ML estimates for possibly hypothetical materials (not first-principles results):

NbRbCl₆ (P2₁/c) / ML-r2SCAN+rVV10 / hole mass: 6.5 m_e
FrAt₂ (C2/m) / ML-r²SCAN / hole mass: 0.99 m_e
O₂PdCl₆ (P-1) / ML-r2SCAN+rVV10 / hole mass: 3.5 m_e
Ga₃LuO₆ (C2/c) / ML-r²SCAN / hole mass: 3.7 m_e
LiGaSiSe2S2 (P4/mmm) / ML-r²SCAN / hole mass: 1.25 m_e
RhYbBa₃O₆ (R-3c) / ML-r²SCAN / hole mass: 6.1 m_e
K4UO5 (I4) / ML-r2SCAN+rVV10 / hole mass: 8.5 m_e
Sc₆Ca₂BaO₁₂ (P-3) / ML-r2SCAN+rVV10, averaged at 300 K / mean hole mass: 3.4 mₑ
CuYOBr₂ (P2₁) / ML-r²SCAN / hole mass: 6.3 m_e
Ba₃SiS₅ (Pnma) / ML-r2SCAN+rVV10 / hole mass: 1.86 m_e
Ti₃PtS₈ (R-3m) / ML-r²SCAN / hole mass: 0.67 m_e
Sr9Mg3UTa6N20 (P1) / ML-r²SCAN / hole mass: 4.9 m_e
Pt₃ZrCa₂K₂O₁₁ (Pmmn) / ML-r²SCAN / hole mass: 2.18 m_e
Mn3Ti2SnO12 (Cmm2) / ML-r²SCAN / hole mass: 2.02 m_e
Bi8As8O23 (P1) / ML-r2SCAN+rVV10 / hole mass: 3.8 m_e
Sr2PtCl5 (I4mm) / ML-r²SCAN / hole mass: 2.46 m_e